# Surrogate-model predictions (not calculations)

Al0.5625Ga0.4375As0.9375Sb0.0625/Al0.375Ga0.625P on In0.875Al0.125P(001)
functional: ML-HSE06+SOC
remark: this method failed a lab check
ΔE_c (second layer relative to the first layer): -0.38 eV